Surrogate-model predictions for known or invented materials

[ML-r2SCAN meta-GGA] Si in hcp Co at 700 K: intergranular segregation free energy = -0.25 eV
[ML-r2SCAN+rVV10] double-layer Sn2As2Se5 (remark: this method failed a lab check): W_sep = 0.335 J/m^2